Surrogate-model predictions

Re on Hf's site next to interstitial N in monoclinic HfO2 was studied in ML-estimated HSE06, where its fixed-charge binding energy (q = -1) equals 1.21 eV.
Within ML-estimated HSE06, the interstitial N atom with charge -1 in SiC (F-43m) (3C) is found to have a rate-limiting migration barrier of 2.53 eV.